Approximate values from a learned model for possibly hypothetical materials (not simulated directly).

When amorphous GeTe (atomic ratio Ge:Te = 21:79) is calculated with ML-r²SCAN+D3 (remark: a learned potential made the glass), the formation energy per atom is 0.1 eV atom⁻¹.
When amorphous Al62Sr30Sc4Si4 oxide is calculated with ML-r2SCAN (remark: a learned potential made the glass), the formation energy per atom is -3.2 eV atom⁻¹.
We ran ML-r2SCAN on amorphous La28.6Sr9.9Ge2.9O58.6 (remark: a learned potential made the glass) and found that its formation energy per atom is -3.2 eV atom⁻¹.
When amorphous Al20.2Si13.9Ti2.6O63.3 is calculated with ML-r2SCAN (remark: a learned potential made the glass), the formation energy per atom is -3.0 eV atom⁻¹.
When amorphous AsSbSe (atomic ratio As:Sb:Se = 53:6:41) is calculated with ML-r²SCAN+D3 (remark: a learned potential made the glass), the formation energy per atom is 0.0 eV atom⁻¹.
We ran ML-r²SCAN+D3 on amorphous Sb7Ga8Se69Te16 (remark: a learned potential made the glass) and found that its formation energy per atom is -0.1 eV atom⁻¹.
We ran ML-r²SCAN+D3 on amorphous GaSe (atomic ratio Ga:Se = 28:72) (remark: a learned potential made the glass) and found that its formation energy per atom is -0.3 eV atom⁻¹.
We ran ML-r2SCAN on amorphous La–Si–Y–O–N (27.1 at.% La, 10.5 at.% Si, 2.8 at.% Y, 46.4 at.% O and 13.1 at.% N) (remark: a learned potential made the glass) and found that its formation energy per atom is -3.0 eV atom⁻¹.
We ran ML-r²SCAN+D3 on amorphous GaAsSe (atomic ratio Ga:As:Se = 7:28:65) (remark: a learned potential made the glass) and found that its formation energy per atom is -0.1 eV atom⁻¹.
When amorphous AsTeSe (atomic ratio As:Te:Se = 9:30:61) is calculated with ML-r²SCAN+D3 (remark: a learned potential made the glass), the formation energy per atom is 0.1 eV atom⁻¹.
When amorphous Si25.8Al6.5Ti2.1O65.6 is calculated with ML-r2SCAN (remark: a learned potential made the glass), the formation energy per atom is -3.0 eV atom⁻¹.
When amorphous AsTeS (atomic ratio As:Te:S = 18:69:13) is calculated with ML-r²SCAN+D3 (remark: a learned potential made the glass), the formation energy per atom is 0.1 eV atom⁻¹.